# Neural-network predictions for materials that may not exist

According to ML-DFT-r2SCAN, tetragonal Ba2O2TeZn [No. 127] (at 300 K) has a lattice thermal conductivity κl in the absence of isotopic disorder of 2.45 W m⁻¹ K⁻¹. At the ML-r2SCANh level, orthorhombic Mg2O4Zr [No. 62] (remark: without LO-TO splitting) shows a highest-frequency Γ mode without LO–TO splitting of 752 1/cm. At the ML model of the study of a defect (r2SCAN, against HSE06's band edges) level, interstitial Na in CdSe [P63mc] (remark: further charges may be stable) shows a defect formation energy (DFE) with EF at the center of the band gap, under defect-favoring growth conditions of -0.20 eV. According to ML-DFT-r2SCAN, Fe53Zr26Ni16W5 glass (remark: a learned potential made the glass) has an energy of formation of 0.03 eV per atom. According to ML-r2SCAN+rVV10, Pnnm CuSe2(010) on F-43m ZnS(110), fit 2 (remark: this method failed a lab check) has an ideal work of separation (W_sep) of 0.35 J/m2. According to ML-DFT-r2SCAN, cubic Mg2PtSc [No. 225] has a plasma energy ħω_p of 4.46 eV. According to ML-r2SCAN with HSE06 band edges, Si(100) covered by YRh, with segregated Mo (remark: this method failed a lab check) has an electron Schottky barrier of 0.31 eV. At the ML-DFT-r2SCAN level, triclinic CdF32Ge15 [No. 1] shows an optical dielectric constant of 2.89. At the ML-DFT-HSE06 level, the (100) surface of Cs2NaYCl6 [Fm-3m] (from the bulk band edges) shows an IP of 7.28 eV. At the ML-r2SCAN+U and HSE06 level, SnHfV2O6 [P1] shows a static dielectric constant of 16.3. According to ML-DFT-r2SCAN, tetragonal Sc3Y5 (110) [No. 139] has a surface energy γ of 1.04 J/m2. According to ML-DFT-r2SCAN, orthorhombic LiTe2Y (100) [No. 62] (from the bulk band edges) has an IP of 5.45 eV.